Surrogate-model predictions

surrogate DFT-HSE06 predicts that a nearest-neighbor As_C–Niᵢ pair in diamond (carbon) (remark: shallow levels aren't counted) has an E(+/0) - E_VBM of 2.64 eV.

ML-estimated DFT-HSE06 predicts that Ba on Zr's site next to interstitial H in monoclinic ZrO2 (P21/c) has a binding energy of the complex (Ba_Zr²⁻ + Hᵢ⁻ → (Ba_Zr–Hᵢ)³⁻, positive = bound) of 0.13 eV.

estimated DFT-HSE06 predicts that a nearest-neighbor In_Hf–Mnᵢ pair in monoclinic hafnia has a binding energy of the complex (In_Hf⁻ + Mnᵢ⁰ → (In_Hf–Mnᵢ)⁻, positive = bound) of 0.25 eV.

surrogate DFT-HSE06 gives a nearest-neighbor Al_Ga–V_As pair in cubic gallium arsenide a binding energy of the complex (neutral defects, positive = bound) of 0.25 eV.

surrogate DFT-HSE06 gives a nearest-neighbor Si_La–Hᵢ pair in hexagonal lanthana (P-3m1, #164) a binding energy of the complex (neutral defects, positive = bound) of 4.11 eV.

estimated DFT-HSE06 predicts that a nearest-neighbor Sn_C–Feᵢ pair in 3C-silicon carbide has a binding energy of the complex (neutral defects, positive = bound) of 0.33 eV.

ML-DFT-HSE06 gives a nearest-neighbor O_Ge–Zn_Ge pair in diamond-cubic germanium a binding energy of the complex (neutral defects, positive = bound) of 2.5 eV.

ML-predicted DFT-HSE06 gives a nearest-neighbor Ge_Sn–Fᵢ pair in alpha-tin monoxide (P4/nmm, #129) a binding energy of the complex (Ge_Sn⁰ + Fᵢ⁺ → (Ge_Sn–Fᵢ)⁺, positive = bound) of 0.11 eV.

ML-predicted DFT-r2SCAN gives O migration by the interstitial mechanism in GaSb (F-43m) (zinc-blende, charge -2) a migration barrier of 1.66 eV.

ML-predicted DFT-HSE06 gives a nearest-neighbor Sn_In–W_In pair in zinc-blende indium phosphide (F-43m, #216) (remark: shallow levels aren't counted) an E_CBM - E(2+/+) of 0.3 eV.

surrogate DFT-HSE06 gives a nearest-neighbor Cu_Mo–Fe_Mo pair in molybdenite (molybdenum disulphide) (P6₃/mmc, #194) (remark: shallow levels aren't counted) an E(2-/3-) - E_VBM of 1.42 eV.

ML-predicted DFT-HSE06 gives Ge on Al's site next to I on O's site in rhombohedral LaAlO3 (R-3c) a binding energy of the complex (neutral defects, positive = bound) of 0.43 eV.

estimated DFT-r2SCAN gives He hopping between interstitial positions in fcc rhodium metal (Fm-3m, #225) a migration barrier of 0.4 eV.

ML-predicted DFT-r2SCAN predicts that diffusion of the Ni_Si-V_Si complex in diamond-cubic silicon (Fd-3m, #227) (neutral charge state) has a migration barrier of 1.28 eV.

ML-estimated DFT-HSE06 gives Be on Ga's site next to interstitial Fe in β-Ga2O3 (C2/m) a binding energy of the complex (neutral defects, positive = bound) of 3.57 eV.

estimated DFT-HSE06 gives a nearest-neighbor Clᵢ–Mgᵢ pair in periclase (magnesium oxide) (remark: shallow levels aren't counted) an E(3+/2+) - E_VBM of 2.25 eV.

ML-predicted DFT-HSE06 gives a nearest-neighbor Zn_Al–Feᵢ pair in theta-aluminum oxide (remark: shallow levels aren't counted) an E(2+/+) - E_VBM of 1.14 eV.

estimated DFT-HSE06 predicts that a nearest-neighbor As_N–Mg_Al pair in wurtzite aluminum nitride (remark: shallow levels aren't counted) has an E(+/0) - E_VBM of 1.38 eV.

estimated DFT-HSE06 gives a nearest-neighbor F_O–Ni_In pair in bixbyite indium(III) oxide (Ia-3, #206) (remark: shallow levels aren't counted) an E(+/0) - E_VBM of 0.75 eV.

ML-predicted DFT-HSE06 gives the complex formed by a Be interstitial defect and a vanadium interstitial defect in zircon (ZrSiO₄) a binding energy of the complex (neutral defects, positive = bound) of 1.15 eV.

surrogate DFT-HSE06 predicts that Si on Sn's site next to Zr on Sn's site in rutile SnO2 (P42/mnm) has a binding energy of the complex (Si_Sn⁰ + Zr_Sn⁰ → (Si_Sn–Zr_Sn)⁰, positive = bound) of 0.17 eV.

estimated DFT-HSE06 gives a nearest-neighbor Si_O–Fᵢ pair in anatase titanium dioxide (I4₁/amd, #141) (remark: shallow levels aren't counted) an E_CBM - E(+/-) of 0.53 eV.

estimated DFT-HSE06 gives a nearest-neighbor C_B–Sn_B pair in boron nitride (BN) (F-43m, #216) a binding energy of the complex (C_B⁺ + Sn_B⁺ → (C_B–Sn_B)²⁺, positive = bound) of -0.57 eV.

ML-estimated DFT-HSE06 predicts that a nearest-neighbor C_O–W_Zr pair in HZO (HfZrO₄) (Pc, #7) (ordered mixed crystal) (remark: shallow levels aren't counted) has an E(8+/6+) - E_VBM of 1.87 eV.

ML-predicted DFT-HSE06 predicts that N on S's site next to Na on Zn's site in zinc-blende ZnS (F-43m) has a binding energy of the complex (Fermi energy at the valence band edge, positive = bound) of 1.26 eV.

ML-predicted DFT-HSE06 predicts that a nearest-neighbor O_N–Beᵢ pair in wurtzite gallium nitride has a binding energy of the complex (O_N⁺ + Beᵢ²⁺ + 2 e⁻ → (O_N–Beᵢ)⁺, positive = bound) of 0.04 eV.

ML-DFT-HSE06 predicts that a nearest-neighbor Al_Si–Oᵢ pair in alpha-quartz silica (P3₂21, #154) has a binding energy of the complex (Fermi energy at mid-gap, positive = bound) of 0.21 eV.

ML-DFT-HSE06 gives a nearest-neighbor Zr_Si–Cuᵢ pair in hafnon (hafnium silicate) (remark: shallow levels aren't counted) an E_CBM - E(3+/2+) of 6.71 eV.

surrogate DFT-HSE06 predicts that a nearest-neighbor Y_Zn–Cᵢ pair in sphalerite zinc telluride (remark: shallow levels aren't counted) has an E(+/0) - E_VBM of 1.05 eV.

estimated DFT-HSE06 predicts that a nearest-neighbor Clᵢ–Naᵢ pair in 2H-tungsten diselenide (remark: shallow levels aren't counted) has an E(+/0) - E_VBM of 0.95 eV.

estimated DFT-HSE06 gives Al hopping between interstitial positions in zinc-blende ZnSe (F-43m, #216) (neutral charge state) a migration barrier of 1.02 eV.

ML-estimated DFT-HSE06 predicts that a nearest-neighbor Ga_Ce–Cuᵢ pair in fluorite cerium dioxide has a binding energy of the complex (Ga_Ce⁻ + Cuᵢ²⁺ → (Ga_Ce–Cuᵢ)⁺, positive = bound) of 1.31 eV.